Within ML-r²SCAN, the Mn_Au–Au_Mn double antisite in Zr-Mn-Au compound Zr$_{3}$Mn$_{2}$Au (space group P4/mmm) (charge: 0) is found to have a ΔE for site exchange of a nearby atom pair of 0.15 eV.
YAgF4 (space group P4/mmm) was studied in ML-HSE, where its high-frequency dielectric constant ε$_{∞}$ equals 2.45.
Within ML-r²SCAN, the (110) surface of Mn3VTe4Ir4Pt12 (space group Cm) is found to have a specific surface energy of 1.28 J/m2.
Within ML-r²SCAN, TiOs on SiGe(110) is found to have an interface energy of 1.10 J/m2.
glassy (TeO$_{2}$)$_{0.71}$(La$_{2}$O$_{3}$)$_{0.29}$ was studied in ML-r²SCAN (remark: a learned potential made the glass), where its total dielectric constant (electronic + ionic) equals 17.9.
CaMg4In2 (space group P42/mnm) was studied in ML-r²SCAN, where its bare plasma frequency ω$_{pl}$ equals 4.13 eV.
the magnesium indium oxide MgIn$_{10}$O$_{16}$ (space group R3m) was studied in ML-r²SCAN, where its ε$_{∞}$ (r2SCAN) equals 4.16.
Tl(0001) deposited on La$_{2}$SiO$_{5}$($\bar{1}$01) was studied in ML-r2SCAN+rVV10 with HSE06 band edges, where its n-SBH equals 2.53 eV.
RuP$_{2}$(010) with a BaAg$_{2}$(112) overlayer was studied in ML-r2SCAN+rVV10 with HSE06 band edges (remark: this method failed a lab check), where its n-SBH equals 0.03 eV.
K$_{2}$PdCl$_{6}$(100) with a ThNi$_{2}$(10$\bar{1}$0) overlayer was studied in ML-r2SCAN+rVV10 with HSE06 band edges (remark: this method failed a lab check), where its n-SBH equals 0.51 eV.
Within ML-r²SCAN, Ti$_{4}$Nb$_{6}$CoGe$_{2}$N$_{4}$ (space group R3m) is found to have a bulk modulus of 216 GPa.
Within ML-r2SCAN+rVV10 with HSE06 band edges, InSbS$_{3}$(001) with a PtTe$_{2}$(0001) overlayer (remark: this method failed a lab check) is found to have an n-SBH of 0.32 eV.
an Y$_{2}$C$_{3}$(100)/Mo$_{2}$N(001) stack was studied in ML-r2SCAN+rVV10 (remark: this method failed a lab check), where its W$_{sep}$ equals 2.45 J/m2.
Within ML-HSE, the hafnium zirconium palladium oxide HfZrPdO$_{6}$ (space group C2/c) is found to have a high-frequency dielectric constant ε$_{∞}$ of 5.64.
Within ML-r2SCAN+rVV10, amorphous Ba56Si27Cu17 oxide (remark: a learned potential made the glass) is found to have a Young modulus of 48.9 GPa.
SrCu3(P2O7)2 (space group I4/mmm) was studied in ML-r2SCAN+U (remark: without LO-TO splitting), where its highest-frequency Γ mode without LO–TO splitting equals 1225 cm⁻¹.
Within ML-r²SCAN, the crystalline Mo$_{3}$TiN$_{4}$/a-ZrO$_{2}$ interface (remark: a learned potential made the glass) is found to have a work of separation with slabs frozen at the interface geometry of 2.19 J/m2.
Within ML-r2SCAN+rVV10, a Na$_{2}$S(111)/HfGeO$_{4}$(112) stack (remark: this method failed a lab check) is found to have a W$_{sep}$ of 0.98 J/m2.
the Sr-Sc-Zn-Ag compound SrScZnAg$_{13}$ (space group Pmmm) was studied in ML-r²SCAN, where its formation energy from the elements equals -0.09 eV per atom.
GaAs0.5625P0.4375/In0.875Al0.125As0.125P0.875 on GaAs(001) was studied in ML-HSE06 + spin-orbit coupling (remark: this method failed a lab check), where its valence band lineup (GaAs$_{0.5625}$P$_{0.4375}$ measured from In$_{0.875}$Al$_{0.125}$As$_{0.125}$P$_{0.875}$) equals 0.17 eV.
Within ML-r²SCAN, the cadmium scandium selenide Cd$_{5}$ScSe$_{6}$ (space group C2/m) is found to have a predicted E$_{gap}$ of 0.00 eV.
The (10-11) surface of MnRh (space group P-6m2) was studied in an ML model of the study of adsorption in HSE06+D4 (starting from r2SCAN's structures), where its energy of adsorption of chlorine from D4-corrected HSE06 equals -1.89 eV.
Within ML-r²SCAN, the (001) surface of Y-Co-Ir compound Y$_{4}$Co$_{14}$Ir$_{3}$ (space group P$\bar{1}$) is found to have a specific surface energy of 2.02 J/m2.
Within ML-DD-RSH-CAM, the magnesium nitride MgN$_{2}$ (space group P4$_{2}$/mnm) is found to have a predicted E$_{gap}$ of 3.16 eV.